{"formula": "In0.9375Al0.0625P–GaSb heterointerface, strained to GaSb (110)", "xc": "ML-HSE06 with spin–orbit coupling", "remark": "this method failed a lab check", "valence band offset Ev(In0.9375Al0.0625P) − Ev(GaSb) [eV]": -0.9}
{"formula": "In0.6875Al0.3125As0.75P0.25–Al0.25Ga0.75As0.125Sb0.875 heterointerface, strained to AlSb (001)", "xc": "ML-HSE06 with spin–orbit coupling", "remark": "this method failed a lab check", "valence band offset Ev(In0.6875Al0.3125As0.75P0.25) − Ev(Al0.25Ga0.75As0.125Sb0.875) [eV]": -0.5}
{"formula": "In0.5625Ga0.4375As–Al0.5Ga0.5As0.375Sb0.625 heterointerface, strained to InP (001)", "xc": "ML-HSE06 with spin–orbit coupling", "remark": "this method failed a lab check", "valence band offset Ev(In0.5625Ga0.4375As) − Ev(Al0.5Ga0.5As0.375Sb0.625) [eV]": -0.3}
{"formula": "Al0.6875Ga0.3125P–Al0.875Ga0.125P heterointerface, strained to In0.0625Al0.9375P (001)", "xc": "ML-HSE06 with spin–orbit coupling", "remark": "this method failed a lab check", "valence band offset Ev(Al0.6875Ga0.3125P) − Ev(Al0.875Ga0.125P) [eV]": 0.1}
{"formula": "Hg0.125Mg0.875S0.75Se0.25/In0.3125Al0.6875P on GaAs(001)", "xc": "ML-HSE06 with spin–orbit coupling", "remark": "this method failed a lab check", "valence band offset Ev(Hg0.125Mg0.875S0.75Se0.25) − Ev(In0.3125Al0.6875P) [eV]": -1.1}
{"formula": "Zn0.8125Mg0.1875Se–In0.1875Ga0.8125As0.75Sb0.25 heterointerface, strained to Al0.1875Ga0.8125P (110)", "xc": "ML-HSE06 with spin–orbit coupling", "remark": "this method failed a lab check", "valence band offset Ev(Zn0.8125Mg0.1875Se) − Ev(In0.1875Ga0.8125As0.75Sb0.25) [eV]": -1.6}
{"formula": "Al0.4375Ga0.5625N–In0.25Al0.75N heterointerface, strained to AlN (0001)", "xc": "ML-HSE06 with spin–orbit coupling", "remark": "this method failed a lab check", "valence band offset Ev(Al0.4375Ga0.5625N) − Ev(In0.25Al0.75N) [eV]": -0.2}
{"formula": "In0.5625Ga0.4375As–In0.8125Al0.1875As heterointerface, strained to In0.375Ga0.625Sb (001)", "xc": "ML-HSE06 with spin–orbit coupling", "remark": "this method failed a lab check", "valence band offset Ev(In0.5625Ga0.4375As) − Ev(In0.8125Al0.1875As) [eV]": 0.2}